Rough figures, taken from calculations and perturbed at random

| Compound | Space group | Case | Theory | Remark | Result |
|---|---|---|---|---|---|
| c-BN | - | O on N's site next to a vacancy of B | approximate HSE06 | v_B(-3) may not be converged | binding energy (attraction positive) for O_N(+1) + v_B(-3) → O_N–v_B(-2) 4.2 eV |
| wurtzite AlN | P63mc | nearest-neighbour configuration of the Al vacancy and Si occupying one Al site | approximate HSE06 | v_Al can rearrange into a lower defect | binding energy (positive if they attract) (Si_Al(+1) + v_Al(0) → Si_Al–v_Al(+1)) 0.37 eV |
| monoclinic HfO2 | P21/c | complex of Mg in place of one Hf atom and Sn at a Hf site | approximate HSE06 | the host may rearrange around Mg_Hf–Sn_Hf(+2); the host may rearrange around Mg_Hf–Sn_Hf(+1); a lower state of Mg_Hf–Sn_Hf(+1) may be missing | position of the +2/+1 level above the VBM 0.62 eV |
| zinc-blende GaAs | F-43m | vacancy on the arsenic site next to a H_i interstitial | approximate HSE06 | v_As–H_i can rearrange into a lower defect; v_As can rearrange into a lower defect | pair binding energy at total charge 0 1.56 eV |
| alpha-quartz SiO2 | P3221 | P on Si's site next to Zr on Si's site | approximate HSE06 | the host may rearrange around P_Si–Zr_Si(-1) | binding energy for E_F pinned at the conduction band's bottom 1 eV |
| monoclinic ZrO2 | - | V_O-H_i pair | approximate HSE06 | the atom fills the vacancy | +1/0 level relative to the VBM 5.32 eV |
| Ta | Im-3m | Mn on the Ta site paired with a Ta vacancy, bcc | approximate r2SCAN | - | long-range migration barrier (in all three dimensions) 0.83 eV |
| diamond cubic Si | Fd-3m | nearest-neighbour pair of substitutional N on the Si site and one Ni atom in an interstitial position | approximate HSE06 | the host may rearrange around N_Si–Ni_i(0); the host may rearrange around N_Si–Ni_i(-1) | thermodynamic charge transition level (0/-1) from the valence band 0.21 eV |
| HfZrO4 | Pc | F_O-N_O pair, an ordered alloy | approximate HSE06 | - | fixed-charge binding energy (q = +2) -0.19 eV |
| InGaZnO4 | P2/m | Mg_Zn-F_i pair, an ordered alloy | approximate HSE06 | Mg_Zn–F_i can rearrange into a lower defect; F_i can rearrange into a lower defect | energy gain upon Mg_Zn(0) + F_i(+2) → Mg_Zn–F_i(+2) 0.45 eV |
| TiO2 | P42/mnm | B migration by the interstitial mechanism, rutile, charge +3 | approximate r2SCAN | - | energy barrier for diffusion (excluding formation) (along [0 0 1]) 0.92 eV |
| hafnon, HfSiO4 | - | one La atom in place of a host Hf atom adjacent to N occupying one O site | approximate HSE06 | La_Hf–N_O(+4) may not be converged; the host may rearrange around La_Hf–N_O(+3); the host may rearrange around La_Hf–N_O(+4) | location of ε(+4/+3) above the valence band edge 0.88 eV |